Estimated by a model fitted to DFT

| crystal | method | remark | interfacial work of separation [J m⁻²] |
|---|---|---|---|
| Pm-3m KMgH3(100) with an I4_1/a SrZnF4(001) overlayer | ML-estimated r2SCAN+rVV10 | - | 0.6 |
| P-3m1 MgCl2(0001) with an I4/mmm La2BiO2(101) overlayer | ML-estimated r2SCAN+rVV10 | this method failed a lab check: work of separation | 0.4 |
| Pmmn TaNi3(001) with a P4/mmm MnIr(112) overlayer | ML-estimated r2SCAN+rVV10 | - | 4.3 |
| Pm-3n Mo3Si(100) on Pbca HfO2(001) | ML-estimated r2SCAN+rVV10 | this method failed a lab check: work of separation | 2.2 |
| Fd-3m C(111) with a Pm-3m AuZn(100) overlayer | ML-estimated r2SCAN+rVV10 | this method failed a lab check: work of separation | 2.8 |
| ReO3(110) covered by Re(0001) | ML-estimated r2SCAN+rVV10 | this method has passed no lab check, and failed one on pairs that react | 1.6 |
| P4/nmm BiOBr(001) with a Fd-3m YRh2(111) overlayer | ML-estimated r2SCAN+rVV10 | this method failed a lab check: work of separation | 1.2 |
| Fm-3m Cu(110) on Pnnm FeSe2(010) | ML-estimated r2SCAN+rVV10 | this method failed a lab check: work of separation | 1.7 |
| I4_1/amd Sn(100) with a C2/m Sr2Ru3O10(100) overlayer | ML-estimated r2SCAN+rVV10 | - | 1.7 |
| Fm-3m Rb2Se(111) on P63/mmc BaNiO3(10-10) | ML-estimated r2SCAN+rVV10 | - | 0.7 |
| C2/c Bi2Ti4O11(201) with a Fm-3m Pt(111) overlayer | ML-estimated r2SCAN+rVV10 | this method failed a lab check: work of separation | 1 |
| Pm-3m TmTl(110) with a Pmmn TaNi3(010) overlayer | ML-estimated r2SCAN+rVV10 | - | 3.5 |
| P2_1/c BaO2H2(001) with a P-6m2 GaSe(0001) overlayer | ML-estimated r2SCAN+rVV10 | - | 0.3 |
| P63mc GaN(11-20) on Pnma NaMgF3(101) | ML-estimated r2SCAN+rVV10 | - | 1.5 |
| Pm-3m PrHg(111) with a P4/mmm CoPt(001) overlayer | ML-estimated r2SCAN+rVV10 | - | 3.7 |
| P-3m1 CaI2(0001) with a R-3m Bi3Se4(0001) overlayer | ML-estimated r2SCAN+rVV10 | this method failed a lab check: work of separation | 0.2 |
| Fm-3m Cu(100) with a Fm-3m Co2MnSi(111) overlayer | ML-estimated r2SCAN+rVV10 | - | 3.4 |
| C2/c BiO2(100) with a Pm-3m TlCl(100) overlayer | ML-estimated r2SCAN+rVV10 | - | 0.8 |
| Fm-3m Pd(100) with a P2_12_12 Pd7Se4(010) overlayer | ML-estimated r2SCAN+rVV10 | - | 2.6 |
| Fm-3m ThSe(100) with an Immm V3B4(110) overlayer | ML-estimated r2SCAN+rVV10 | - | 2.5 |
| Pm-3m CsPbF3(100) on I-42m Zr3GeO8(001) | ML-estimated r2SCAN+rVV10 | - | 1 |
| P63/mmc Mg(10-10) on Fd-3m LaRu2(110) | ML-estimated r2SCAN+rVV10 | - | 2.4 |
| P-3m1 PtTe2(0001) with a Pnma ZrGe(001) overlayer | ML-estimated r2SCAN+rVV10 | - | 1.3 |
| Fm-3m BaO(100) with an I4/m Hf5Te4(110) overlayer | ML-estimated r2SCAN+rVV10 | this method failed a lab check: work of separation | 1 |
| Fd-3m Ge(110) with an I4/mmm In(101) overlayer | ML-estimated r2SCAN+rVV10 | this method failed a lab check: work of separation | 1.4 |
| I4/mmm In(110) with a Fm-3m Cu(111) overlayer | ML-estimated r2SCAN+rVV10 | - | 2 |
| Fm-3m InTe(110) with a Cmce CoGe2(110) overlayer | ML-estimated r2SCAN+rVV10 | - | 1.5 |
| I4/mmm HfH2(101) with a Fm-3m Ag(111) overlayer | ML-estimated r2SCAN+rVV10 | - | 1.9 |
| F-43m GaP(100) with a Pnma CoB(110) overlayer | ML-estimated r2SCAN+rVV10 | this method failed a lab check: work of separation | 2.6 |
| P4/nmm BiOCl(001) with an I4_1/a BaWO4(112) overlayer | ML-estimated r2SCAN+rVV10 | - | 0.4 |
| Fd-3m Si(111) with a Fm-3m PtIn2(111) overlayer | ML-estimated r2SCAN+rVV10 | this method failed a lab check: work of separation | 2.1 |
| I4_1/amd MoB(001) with a Pm-3m ZrRu(100) overlayer | ML-estimated r2SCAN+rVV10 | - | 5.5 |